Machine-learning estimates, not calculations

Calculations on CuScS2(11-20)/CdSiAs2(101) with estimated r2SCAN+rVV10 yield a work of separation of 0.54 J/m².
With estimated r2SCAN+rVV10, we obtain for Fm-3m Rh(111) on P-3m1 SnS2(0001) (remark: this method failed a lab check: work of separation) a work of separation of 1.97 J/m².
With estimated r2SCAN+rVV10, we obtain for Cu3Au(111) on PdCoO2(01−12) (delafossite structure) (remark: this method has passed no lab check, and failed one on pairs that react) a work of separation of 1.95 J/m².
Calculations on the Zn(0001)/Si-terminated W5Si3-structured Mo5Si3(110) interface with estimated r2SCAN+rVV10 (remark: this method has passed no lab check, and failed one on pairs that react) yield a work of separation of 1.82 J/m².
Calculations on P-3m1 Sb2Te(0001) on Fd-3m HfMo2(100) with estimated r2SCAN+rVV10 yield a work of separation of 2.93 J/m².
With estimated r2SCAN+rVV10, we obtain for the Ce(001)/FeSi-structured RhSi(001) interface (remark: this method has passed no lab check, and failed one on pairs that react) a work of separation of 3.06 J/m².
Calculations on ZrSi2(001)/KYS2(10-14) with estimated r2SCAN+rVV10 (remark: this method failed a lab check: work of separation) yield a work of separation of 0.63 J/m².
With estimated r2SCAN+rVV10, we obtain for ZrAl3(001)/TiRu(110) a work of separation of 3.96 J/m².
Calculations on P21/m NbSe3(001) on R32 Ni3Se2(11-20) with estimated r2SCAN+rVV10 yield a work of separation of 1.83 J/m².
With estimated r2SCAN+rVV10, we obtain for Ca(110)/Ir4Si5(001) a work of separation of 2.32 J/m².
Calculations on R-3m NaHF2(01-12) on Pm-3m CsPbF3(110) with estimated r2SCAN+rVV10 yield a work of separation of 0.4 J/m².
With estimated r2SCAN+rVV10, we obtain for cubic PbTiO3(100)/CuInSe2(101) a work of separation of 0.61 J/m².
With estimated r2SCAN+rVV10, we obtain for Al(100)/AcH2(111) a work of separation of 1.37 J/m².
With estimated r2SCAN+rVV10, we obtain for YPt2(111)/NbRu(110) a work of separation of 4.16 J/m².
Calculations on the Ba(110)/N-terminated TaN(0001) (tungsten carbide type) interface with estimated r2SCAN+rVV10 (remark: this method has passed no lab check, and failed one on pairs that react) yield a work of separation of 3.59 J/m².
Calculations on LaGa2(0001)/Ge2As2Te5(0001) with estimated r2SCAN+rVV10 (remark: this method failed a lab check: work of separation) yield a work of separation of 2.22 J/m².